Estimates for ideal, clean interfaces

[ML-r2SCAN+rVV10] film of NbP(101) on V₂AlC(0001): work per unit area to separate the interface into two free surfaces = 4.52 J/m^2
[ML-r2SCAN+rVV10] film of Lu(101̄1) on LaNbO₄(110) (remark: this method failed a lab check: work of separation): work per unit area to separate the interface into two free surfaces = 1.85 J/m^2
[ML-r2SCAN+rVV10] film of Ta₃B₂(111) on Cd(101̄0): work per unit area to separate the interface into two free surfaces = 2.64 J/m^2
[ML-r2SCAN+rVV10] film of NbSb₂(001) on Ca₄Sb₂O(001) (remark: this method failed a lab check: work of separation): work per unit area to separate the interface into two free surfaces = 1.09 J/m^2
[ML-r2SCAN+rVV10] Pm-3m NdCd(111) on P63/mmc Li3P(0001) (remark: this method failed a lab check: work of separation): work per unit area to separate the interface into two free surfaces = 1.14 J/m^2
[ML-r2SCAN+rVV10] film of Co₂FeAl(111) on SrAl₄O₇(100) (remark: this method failed a lab check: work of separation): work per unit area to separate the interface into two free surfaces = 0.74 J/m^2
[ML-r2SCAN+rVV10] film of Ti₂N(210) on CaCN₂(011̄2) (remark: this method failed a lab check: work of separation): work per unit area to separate the interface into two free surfaces = 1.2 J/m^2
[ML-r2SCAN+rVV10] film of V(110) on IrAs₃(100) (remark: this method failed a lab check: work of separation): work per unit area to separate the interface into two free surfaces = 3.74 J/m^2
[ML-r2SCAN+rVV10] film of Cs₂P₃(001) on GdAlO₃(110): work per unit area to separate the interface into two free surfaces = 0.48 J/m^2
[ML-r2SCAN+rVV10] film of Fe₃Al₂Si₄(010) on InP(110) (remark: this method failed a lab check: work of separation): work per unit area to separate the interface into two free surfaces = 1.68 J/m^2
[ML-r2SCAN+rVV10] film of ZrGe₂(010) on CoSn₂(110): work per unit area to separate the interface into two free surfaces = 2.12 J/m^2
[ML-r2SCAN+rVV10] film of TmAu(110) on Ta₃Al₂C(110): work per unit area to separate the interface into two free surfaces = 3.07 J/m^2
[ML-r2SCAN+rVV10] film of HfN(100) on monoclinic MoTe₂(001): work per unit area to separate the interface into two free surfaces = 1.44 J/m^2
[ML-r2SCAN+rVV10] film of Cu₁₅Si₄(100) on K₂UO₄(001) (remark: this method failed a lab check: work of separation): work per unit area to separate the interface into two free surfaces = 0.89 J/m^2
[ML-r2SCAN+rVV10] film of A15 W(100) on Ti(101̄1): work per unit area to separate the interface into two free surfaces = 5.48 J/m^2
[ML-r2SCAN+rVV10] P6/mmm ZrB2(10-11) on Cmcm CaTi2O4(021): work per unit area to separate the interface into two free surfaces = 2.74 J/m^2
[ML-r2SCAN+rVV10] film of CuAu(101) on TiO₂(100) [P4₂/mnm] (remark: this method failed a lab check: work of separation): work per unit area to separate the interface into two free surfaces = 1.09 J/m^2
[ML-r2SCAN+rVV10] I4/mmm Gd2BiO2(103) on Fm-3m TaN(100): work per unit area to separate the interface into two free surfaces = 1.58 J/m^2
[ML-r2SCAN+rVV10] film of Nb(110) on CdSiAs₂(110) (remark: this method failed a lab check: work of separation): work per unit area to separate the interface into two free surfaces = 2.72 J/m^2
[ML-r2SCAN+rVV10] film of ZrIr₃(100) on K(111): work per unit area to separate the interface into two free surfaces = 1.6 J/m^2
[ML-r2SCAN+rVV10] film of YPd₃(100) on InGaSb₂(001) [zincblende (100)] (remark: this method failed a lab check: work of separation): work per unit area to separate the interface into two free surfaces = 2.35 J/m^2
[ML-r2SCAN+rVV10] film of K₃Sb(101̄0) on Sr₂B₂O₅(100): work per unit area to separate the interface into two free surfaces = 0.38 J/m^2
[ML-r2SCAN+rVV10] Pm-3m Sr3SnO(100) on P21/c Pd7Se2(10-1): work per unit area to separate the interface into two free surfaces = 2.42 J/m^2
[ML-r2SCAN+rVV10] film of W₂B(101) on WS₂(0001) (remark: this method failed a lab check: work of separation): work per unit area to separate the interface into two free surfaces = 1.32 J/m^2